# Learned estimates of DFT results for real and hypothetical materials (not calculations)

ML-r²SCAN run on solid solution of thallium in rhodium at a temperature of 800 K finished: free energy of segregation to grain boundaries = -0.79 eV
ML-r²SCAN run on solid solution of fluorine in platinum at a temperature of 800 K finished: free energy of segregation to grain boundaries = -0.59 eV
ML-r²SCAN run on solid solution of titanium in rhodium at a temperature of 500 K finished: free energy of segregation to grain boundaries = -0.16 eV
ML-r²SCAN run on Pd in Mo at 650 K finished: free energy of segregation to grain boundaries = -1.16 eV
ML-r²SCAN run on solid solution of selenium in copper at a temperature of 700 K finished: free energy of segregation to grain boundaries = -0.80 eV
ML-r²SCAN run on solid solution of iron in copper at a temperature of 650 K finished: free energy of segregation to grain boundaries = -0.14 eV
ML-r²SCAN run on solid solution of oxygen in nickel at a temperature of 400 K finished: free energy of segregation to grain boundaries = -1.33 eV
ML-r²SCAN run on Zr in Pt at 400 K finished: free energy of segregation to grain boundaries = -0.26 eV
ML-r²SCAN run on Zr in Au at 400 K finished: free energy of segregation to grain boundaries = -0.24 eV
ML-r²SCAN run on Zn in Ru at 400 K finished: free energy of segregation to grain boundaries = -0.47 eV
ML-r²SCAN run on solid solution of oxygen in iridium at a temperature of 900 K finished: free energy of segregation to grain boundaries = -1.33 eV
ML-r²SCAN run on solid solution of chromium in gold at a temperature of 900 K finished: free energy of segregation to grain boundaries = -0.09 eV
ML-r²SCAN run on La in Ta at 500 K finished: free energy of segregation to grain boundaries = -1.36 eV
ML-r²SCAN run on solid solution of sulfur in aluminum at a temperature of 800 K finished: free energy of segregation to grain boundaries = -1.03 eV
ML-r²SCAN run on solid solution of carbon in tungsten at a temperature of 650 K finished: free energy of segregation to grain boundaries = -2.83 eV
ML-r²SCAN run on solid solution of carbon in molybdenum at a temperature of 650 K finished: free energy of segregation to grain boundaries = -2.25 eV